These calculated values have been blurred a little, so none is exact

HfO2 in Pca21, single Ti atom replacing Hf and substitutional Si on the Hf site on neighbouring sites / approximate HSE06 / pair binding energy (Si_Hf(+1) + Ti_Hf(0) → Si_Hf–Ti_Hf(+1)) 0.6 eV
α-Al2O3, Cl on the O sublattice and Ga occupying one Al site on neighbouring sites / approximate HSE06 / association energy for Cl_O(+1) + Ga_Al(0) → Cl_O–Ga_Al(+1) -0.12 eV
beta-Ga2O3 in C2/m, Sn in place of one Ga atom beside Li substituting for Ga / approximate HSE06 / energy gain upon Li_Ga(-2) + Sn_Ga(+1) → Li_Ga–Sn_Ga(-1) 1.1 eV
wurtzite GaN in P63mc, Be at a site normally held by Ga paired with the V_Ga defect at nearest-neighbour distance / approximate HSE06 (remark: Be_Ga–v_Ga(-4) may not be converged; Be_Ga–v_Ga can rearrange into a lower defect) / Fermi-level-dependent binding energy at the conduction band's bottom -1.13 eV